{"compound": "VSn2 on O-terminated diamond(110)", "method": "ML-r2SCAN with HSE06 band edges", "remark": "this method failed a lab check", "Schottky barrier height for electrons [eV]": 3.59}
{"compound": "Li5GeP3", "space_group": "P21/c", "system": "temperature: 300", "method": "ML-r2SCAN", "r2SCAN-BTE orientationally averaged lattice thermal conductivity at 300 K in the isotopically pure limit [W/m-K]": 1.68}
{"compound": "ordered Cd0.75Zn0.25Se", "space_group": "P-43m", "system": "point defect Sc_Cd, in the growth that favours it most", "method": "ML-r2SCAN+rVV10 with HSE06 band edges", "remark": "further charges may be stable", "formation energy for E_F in the middle of the band gap [eV]": 0.28}
{"compound": "La3Y4Al3Cu3Ir3", "space_group": "C2/m", "method": "ML-r2SCAN", "heat of formation [eV per atom]": -0.60}
{"compound": "amorphous Dy0.7B0.3O1.5 on InGaAs2", "method": "ML-r2SCAN with hybrid band edges", "remark": "a learned potential made the glass; this method failed a lab check; 4f levels left out", "electron injection barrier [eV]": 3.12}
{"compound": "Pt", "system": "Si at infinite dilution", "method": "ML-r2SCAN", "dissolution energy from the elemental solute [eV]": -1.40}
{"compound": "Ti14Mn8AsO31", "space_group": "C2", "method": "ML-r2SCAN+U", "conduction-band effective mass [m₀]": 7.0}
{"compound": "In0.375Ga0.625As/Si0.65625Ge0.21875Sn0.125 on GaAs0.75Sb0.25(001)", "method": "ML-HSE06 + spin-orbit coupling", "remark": "this method failed a lab check", "band offset VBM(In0.375Ga0.625As) − VBM(Si0.65625Ge0.21875Sn0.125) [eV]": -0.18}